Estimates for ideal, clean interfaces

Pt3Sn(111)/BaO(110) stack; ML-estimated r²SCAN+rVV10 (remark: this method failed a lab check: a work of adhesion's change between two substrates); work of separation 1.2 J/m²